{"compound": "Ru(10-10) [P6₃/mmc]/ZnPtF₆(01-12) [R-3] Schottky contact", "method": "ML-r2SCAN+rVV10 with HSE06 band edges", "remark": "this method failed a lab check", "barrier height Φ_Bn [eV]": 1.20}
{"compound": "Mo₅Si₃(100) [I4/mcm]/BeF₂(10-10) [P3₁21] Schottky contact", "method": "ML-r2SCAN+rVV10 with HSE06 band edges", "remark": "this method failed a lab check", "barrier height Φ_Bn [eV]": 3.55}
{"compound": "TiGe₂(001) [Fddd]/BaSe(100) [Fm-3m] Schottky contact", "method": "ML-r2SCAN+rVV10 with HSE06 band edges", "remark": "this method failed a lab check", "barrier height Φ_Bn [eV]": 0.67}
{"compound": "Nb(110) [Im-3m]/Bi₂Te₃(0001) [R-3m] Schottky contact", "method": "ML-r2SCAN+rVV10 with HSE06 band edges", "remark": "this method failed a lab check", "barrier height Φ_Bn [eV]": -0.64}
{"compound": "ZrSiS(001) [P4/nmm]/CaO(100) [Fm-3m] Schottky contact", "method": "ML-r2SCAN+rVV10 with HSE06 band edges", "remark": "this method failed a lab check", "barrier height Φ_Bn [eV]": 4.38}
{"compound": "Ba₃SnO(100) [Pm-3m]/K₂O(111) [Fm-3m] Schottky contact", "method": "ML-r2SCAN+rVV10 with HSE06 band edges", "remark": "this method failed a lab check", "barrier height Φ_Bn [eV]": 1.43}
{"compound": "Pm-3m Sc3InN(110) on Pnma LaGaO3(100)", "method": "ML-r2SCAN+rVV10 with HSE06 band edges", "remark": "this method failed a lab check", "barrier height Φ_Bn [eV]": 1.25}
{"compound": "Im-3m Nb(110) on R-3m NiCl2(0001)", "method": "ML-r2SCAN+rVV10 with HSE06 band edges", "remark": "this method failed a lab check", "barrier height Φ_Bn [eV]": 1.22}
{"compound": "Pm-3m FeNi3(110) on R-3m KPrS2(0001)", "method": "ML-r2SCAN+rVV10 with HSE06 band edges", "remark": "this method failed a lab check; 4f levels left out", "barrier height Φ_Bn [eV]": 1.73}
{"compound": "Rh(100) [Fm-3m]/SrSi₆N₈(100) [Imm2] Schottky contact", "method": "ML-r2SCAN+rVV10 with HSE06 band edges", "remark": "this method failed a lab check", "barrier height Φ_Bn [eV]": 2.33}
{"compound": "Fm-3m Al(110) on Imma Zn2SnO4(010) [spinel (110)]", "method": "ML-r2SCAN+rVV10 with HSE06 band edges", "remark": "this method failed a lab check", "barrier height Φ_Bn [eV]": -0.10}
{"compound": "WC(10-10) [P-6m2]/Ag₂O₃(010) [Fdd2] Schottky contact", "method": "ML-r2SCAN+rVV10 with HSE06 band edges", "remark": "this method failed a lab check", "barrier height Φ_Bn [eV]": 0.39}
{"compound": "C(0001) [P6₃/mmc]/CaO(100) [Fm-3m] Schottky contact", "method": "ML-r2SCAN+rVV10 with HSE06 band edges", "remark": "this method failed a lab check", "barrier height Φ_Bn [eV]": 4.40}
{"compound": "Pm(0001) [P6₃/mmc]/CsO(011) [Immm] Schottky contact", "method": "ML-r2SCAN+rVV10 with HSE06 band edges", "remark": "this method failed a lab check; 4f levels left out", "barrier height Φ_Bn [eV]": 2.28}
{"compound": "Co₂Al₉(001) [P2₁/c]/SrS(100) [Fm-3m] Schottky contact, fit 2", "method": "ML-r2SCAN+rVV10 with HSE06 band edges", "remark": "this method failed a lab check", "barrier height Φ_Bn [eV]": 0.69}
{"compound": "BaNb₄O₆(001) [P4/mmm]/CdGeAs₂(110) [I-42d] Schottky contact", "method": "ML-r2SCAN+rVV10 with HSE06 band edges", "remark": "this method failed a lab check", "barrier height Φ_Bn [eV]": 0.04}